Rough figures, taken from calculations and perturbed at random

approximate hybrid DFT (HSE06) run on monoclinic zirconia [P21/c], V_O–Ta_Zr finished: binding energy ((Ta_Zr-V_O)^{-} formed from Ta_Zr^{0} + V_O^{-}, > 0 is attractive) = 0.58 eV